Estimates, from a fitted model

Columns: ML-estimated enthalpy of formation [eV/atom]; ML-estimated highest optical phonon frequency [meV]; ML-estimated volume per atom [Å³ per atom]
MgSc4Rh, -0.45, 36.0, 22
BiSeCl, -0.67, 28.2, 27
KH3C3N3ClO3, -0.78, 401, 12.4
CaNaF3, -3.72, 51.6, 13.8